Estimated by a model fitted to DFT

1. MgIn2S4 (100) with a Bi2SiO5 (100) overlayer: ML-predicted r2SCAN+rVV10 W_sep 1.24 J m⁻²
2. Al (001) on a MnP-type NiSi (011) substrate: ML-predicted r2SCAN+rVV10 (remark: this method has passed no lab check, and failed one on pairs that react) W_sep 2.44 J m⁻²